Approximate values from a learned model for materials that may not exist (not calculations):

ML-r²SCAN predicts that glassy Se-S-Sn-Ta (23 at.% S, 18 at.% Sn and 12 at.% Ta, balance Se) (remark: a learned potential made the glass) has a static dielectric constant of 16.3.
ML-r²SCAN predicts that amorphous Si58La24Zr18 oxynitride with 39% N (remark: a learned potential made the glass) has a static dielectric constant of 14.7.